Read every value below as a machine-learned estimate of what the stated method would give, not as a calculation or measurement. Some random noise has been added.

ML-r2SCAN | the Sn/Si(111) heterointerface hosting the Se_Si substitutional defect (remark: an idealized interface) | interface segregation energy (lowest-energy interface site minus semiconductor bulk site) | -2.1 eV
The value we adopt for the ML-HSE06 total complex binding energy (summed formation energies of the neutral constituents minus that of the neutral cluster) of a monovacancy with two Ga and two S substituted in its first shell in germanium is 5.7 eV.
The binding energy (separated minus paired, all defects neutral) that ML-HSE06 assigns to one Hf atom in an interstitial position next to a single Au interstitial in Si2N2O is about 2.5 eV.
For substitutional Se at the SiGe(110) face beneath a layer of Ru2Si (remark: an idealized interface), the segregation energy (negative when the best interface site is more stable than a site inside the semiconductor) at the ML-r2SCAN level of theory is about -2.4 eV.
The ML-r2SCAN value of the solute segregation energy (energy with the dopant at its preferred interface site less that with it in the semiconductor) for the S_i defect at an interface site in the PdTe/Si(111) stack (remark: an idealized interface) is about -2.3 eV.
Checked the ML-r2SCAN+rVV10 interfacial work of separation (both surfaces relaxed, impurity retained by the one that binds it more strongly) for the Cd(0001)/NiGe(111) (MnP structure) boundary decorated with 4.9e14 atoms/cm² of N (remark: this method has passed no lab check, and failed one on pairs that react) and got about 1.11 J/m2.
If ML-HSE06 is used for polar orthorhombic HfO2 containing the Be_Hf substitutional defect and substitutional H on the O site as nearest neighbours, the resulting pair binding energy (energy of the isolated neutral defects minus that of the neutral pair) is 1.8 eV.
